Predictions of a model fitted to DFT for possibly hypothetical materials (not calculations):

Task: estimate the ML-r²SCAN result for BaY$_{2}$Zr$_{2}$SiAu$_{2}$ (P2/c).
Answer: imaginary part of the dielectric function at 633 nm 15.6

Q: What does ML-r2SCAN+rVV10 give for AlScP$_{2}$ (Pmm2)?
A: The imaginary part of the dielectric function at 633 nm is 8.2.

Q: What does ML-r²SCAN give for VTaGe$_{2}$ (C2/c)?
A: The imaginary part of the dielectric function at 633 nm is 20.5.

Task: estimate the ML-r2SCAN+rVV10 result for AmRbS$_{2}$ (R$\bar{3}$m).
Answer: imaginary part of the dielectric function at 633 nm 1.9